# Learned estimates of DFT results for materials that may not exist (not first-principles results)

At the ML-r2SCAN+rVV10 level, Ag2MgGePo4 (I-4) shows a bulk elastic modulus of 37.4 GPa.

At the ML-r2SCAN+D4 level, Pd6YP4 (P-6m2) shows a bulk elastic modulus of 165 GPa.